{"compound": "amorphous Te86Fe10W4 oxide", "method": "ML-r²SCAN with HSE06's shift", "remark": "a learned potential made the glass; this method failed a lab check", "estimated Tauc gap [eV]": 3.49}
{"compound": "a-As41Se30Ga29", "method": "ML-r²SCAN with HSE06's shift", "remark": "a learned potential made the glass; this method failed a lab check", "estimated Tauc gap [eV]": 1.24}
{"compound": "a-HfO1.58N0.28", "method": "ML-r²SCAN with HSE06's shift", "remark": "a learned potential made the glass; this method failed a lab check", "estimated Tauc gap [eV]": 4.12}
{"compound": "a-Al2O3-K2O-SiO2-B2O3 (molar ratio 36.1:18.5:31.9:13.4)", "method": "ML-r²SCAN with HSE06's shift", "remark": "a learned potential made the glass; this method failed a lab check", "estimated Tauc gap [eV]": 6.03}
{"compound": "a-B0.61Si0.39O1.52N0.11", "method": "ML-r²SCAN with HSE06's shift", "remark": "a learned potential made the glass; this method failed a lab check", "estimated Tauc gap [eV]": 6.52}
{"compound": "a-Ta2O5-Bi2O3-La2O3 (molar ratio 77:14:9)", "method": "ML-r²SCAN with HSE06's shift", "remark": "a learned potential made the glass; this method failed a lab check", "estimated Tauc gap [eV]": 4.49}
{"compound": "a-Se53Te37Ta10", "method": "ML-r²SCAN with HSE06's shift", "remark": "a learned potential made the glass; this method failed a lab check", "estimated Tauc gap [eV]": 0.88}
{"compound": "a-SiO2-B2O3-ZrO2 (molar ratio 76.9:9.9:13.2)", "method": "ML-r²SCAN with HSE06's shift", "remark": "a learned potential made the glass; this method failed a lab check", "estimated Tauc gap [eV]": 6.21}
{"compound": "a-Te59In20Ge14S7", "method": "ML-r²SCAN with HSE06's shift", "remark": "a learned potential made the glass; this method failed a lab check", "estimated Tauc gap [eV]": 0.70}
{"compound": "a-Nb2O5-SrO (molar ratio 73.9:26.1)", "method": "ML-r²SCAN with HSE06's shift", "remark": "a learned potential made the glass; this method failed a lab check", "estimated Tauc gap [eV]": 4.24}
{"compound": "amorphous Ti51Hf30Al19 oxide", "method": "ML-r²SCAN with HSE06's shift", "remark": "a learned potential made the glass; this method failed a lab check", "estimated Tauc gap [eV]": 4.19}
{"compound": "a-Al2O3-Y2O3-CaO (molar ratio 72.4:18.1:9.5)", "method": "ML-r²SCAN with HSE06's shift", "remark": "a learned potential made the glass; this method failed a lab check", "estimated Tauc gap [eV]": 5.77}
{"compound": "amorphous Ti40Zr24La18Nb18 oxide", "method": "ML-r²SCAN with HSE06's shift", "remark": "a learned potential made the glass; this method failed a lab check", "estimated Tauc gap [eV]": 4.30}
{"compound": "a-Ta2O5-TiO2-GeO2-HfO2 (molar ratio 41.8:25.5:18.4:14.2)", "method": "ML-r²SCAN with HSE06's shift", "remark": "a learned potential made the glass; this method failed a lab check", "estimated Tauc gap [eV]": 4.49}
{"compound": "amorphous Si44Ni25Al20B11 oxide", "method": "ML-r²SCAN with HSE06's shift", "remark": "a learned potential made the glass; this method failed a lab check", "estimated Tauc gap [eV]": 5.16}
{"compound": "a-SiO2-P2O5 (molar ratio 98.5:1.5)", "method": "ML-r²SCAN with HSE06's shift", "remark": "a learned potential made the glass; this method failed a lab check", "estimated Tauc gap [eV]": 8.06}
{"compound": "a-WO3-Y2O3 (molar ratio 90.1:9.9)", "method": "ML-r²SCAN with HSE06's shift", "remark": "a learned potential made the glass; this method failed a lab check", "estimated Tauc gap [eV]": 4.18}
{"compound": "amorphous SnO2-doped SiO2 (17 mol% SnO2)", "method": "ML-r²SCAN with HSE06's shift", "remark": "a learned potential made the glass; this method failed a lab check", "estimated Tauc gap [eV]": 4.91}
{"compound": "a-Ta2O5-BaO (molar ratio 62.6:37.4)", "method": "ML-r²SCAN with HSE06's shift", "remark": "a learned potential made the glass; this method failed a lab check", "estimated Tauc gap [eV]": 4.81}
{"compound": "amorphous Si49Al36Sr15 oxide", "method": "ML-r²SCAN with HSE06's shift", "remark": "a learned potential made the glass; this method failed a lab check", "estimated Tauc gap [eV]": 6.39}
{"compound": "a-GeO2-CaO (molar ratio 91:9)", "method": "ML-r²SCAN with HSE06's shift", "remark": "a learned potential made the glass; this method failed a lab check", "estimated Tauc gap [eV]": 4.56}
{"compound": "a-Hf0.77Al0.23O0.47N0.95", "method": "ML-r²SCAN with HSE06's shift", "remark": "a learned potential made the glass; this method failed a lab check", "estimated Tauc gap [eV]": 3.13}
{"compound": "a-HfO2-SiO2-MgO-ZrO2 (molar ratio 53:33:9:5)", "method": "ML-r²SCAN with HSE06's shift", "remark": "a learned potential made the glass; this method failed a lab check", "estimated Tauc gap [eV]": 5.75}
{"compound": "a-HfO2-Ta2O5-WO3 (molar ratio 84.2:9.3:6.6)", "method": "ML-r²SCAN with HSE06's shift", "remark": "a learned potential made the glass; this method failed a lab check", "estimated Tauc gap [eV]": 4.49}
{"compound": "amorphous Si8As5Se87", "method": "ML-r²SCAN with HSE06's shift", "remark": "a learned potential made the glass; this method failed a lab check", "estimated Tauc gap [eV]": 1.56}
{"compound": "amorphous Hf62Si26Zr12 oxide", "method": "ML-r²SCAN with HSE06's shift", "remark": "a learned potential made the glass; this method failed a lab check", "estimated Tauc gap [eV]": 5.57}
{"compound": "a-TiO2-Al2O3 (molar ratio 77.3:22.7)", "method": "ML-r²SCAN with HSE06's shift", "remark": "a learned potential made the glass; this method failed a lab check", "estimated Tauc gap [eV]": 4.12}
{"compound": "a-Se88S7Al5", "method": "ML-r²SCAN with HSE06's shift", "remark": "a learned potential made the glass; this method failed a lab check", "estimated Tauc gap [eV]": 1.46}
{"compound": "a-Se60Sb22Ge11Ag7", "method": "ML-r²SCAN with HSE06's shift", "remark": "a learned potential made the glass; this method failed a lab check", "estimated Tauc gap [eV]": 1.42}
{"compound": "a-Al2O3-P2O5-BaO (molar ratio 53.3:33.6:13.1)", "method": "ML-r²SCAN with HSE06's shift", "remark": "a learned potential made the glass; this method failed a lab check", "estimated Tauc gap [eV]": 6.76}
{"compound": "amorphous Te54N30P16 oxide", "method": "ML-r²SCAN with HSE06's shift", "remark": "a learned potential made the glass; this method failed a lab check", "estimated Tauc gap [eV]": 3.69}
{"compound": "a-Si0.45La0.42Mg0.13O0.73N0.62", "method": "ML-r²SCAN with HSE06's shift", "remark": "a learned potential made the glass; this method failed a lab check", "estimated Tauc gap [eV]": 3.89}